Machine-learning estimates, not calculations

formula & theory & remark & work of separation (WoS) [J/m^2] \\
\hline
P4/mcc NbTe4(111) on P-3m1 HfS2(0001) & ML-r²SCAN+rVV10 & this method failed a lab check: work of separation & 0.2 \\